Machine-learning estimates, not calculations

| formula | method | remark | result |
|---|---|---|---|
| hexagonal ZnO(112̄0)/rhombohedral NdAlO₃(112̄0) stack | ML-predicted r²SCAN+rVV10 | - | work of interfacial separation 1.41 J m-2 |
| Zn(0001) on Ca-ended CaZrO3(010) (orthorhombic perovskite structure) | ML-predicted r²SCAN+rVV10 | this method failed a lab check: a work of adhesion's change between two substrates | work of separation (WoS) 0.85 J m-2 |
| tetragonal WSi₂(110)/cubic NdB₆(111) stack | ML-predicted r²SCAN+rVV10 | - | work of interfacial separation 2.34 J m-2 |
| rhombohedral RbLuS₂(0001)/rhombohedral RbTbSe₂(112̄0) stack | ML-predicted r²SCAN+rVV10 | - | work of interfacial separation 0.35 J m-2 |
| cubic Ge(110)/orthorhombic SrZrO₃(010) stack | ML-predicted r²SCAN+rVV10 | - | work of interfacial separation 0.93 J m-2 |
| Ta(110) bonded to Li-terminated LiAlO₂(101) (γ-LiAlO2 structure) | ML-predicted r²SCAN+rVV10 | this method failed a lab check: a work of adhesion's change between two substrates | work of separation (WoS) 1.16 J m-2 |
| P6322 Ni3N(0001) on Pm-3n W(111) | ML-predicted r²SCAN+rVV10 | - | work of interfacial separation 5.45 J m-2 |
| hexagonal Mg(101̄0)/orthorhombic CuSbS₂(001) stack | ML-predicted r²SCAN+rVV10 | this method failed a lab check: work of separation | work of interfacial separation 1.14 J m-2 |
| orthorhombic RuB₂(100)/cubic RhSi(110) stack | ML-predicted r²SCAN+rVV10 | - | work of interfacial separation 2.99 J m-2 |
| rhombohedral RbDyS₂(101̄4)/tetragonal AgAlTe₂(110) stack | ML-predicted r²SCAN+rVV10 | - | work of interfacial separation 0.57 J m-2 |
| cubic VIr₃(110)/tetragonal Cu₂S(100) stack | ML-predicted r²SCAN+rVV10 | this method failed a lab check: work of separation | work of interfacial separation 2.43 J m-2 |
| Pm-3n Mo3Ge(110) on Im-3m Na(100) | ML-predicted r²SCAN+rVV10 | - | work of interfacial separation 1.58 J m-2 |